Approximate values from a learned model for real and hypothetical materials (not first-principles results)

When Ca2Rh3PdZn4 [P3] is calculated with ML-DFT-r2SCAN, the resistivity times mean free path along worst axis is 26.9 ×10⁻¹⁶ Ω m².
We ran ML-DFT-r2SCAN on VAl4Pt4 [P1] and found that its resistivity times mean free path along worst axis is 45.0 ×10⁻¹⁶ Ω m².
We ran ML-DFT-r2SCAN on Ca2PdIn8 [P4/mmm] and found that its resistivity times mean free path along worst axis is 19.4 ×10⁻¹⁶ Ω m².
We ran ML-DFT-r2SCAN on LaTh3Os4Ru4 [P-1] and found that its resistivity times mean free path along worst axis is 29.3 ×10⁻¹⁶ Ω m².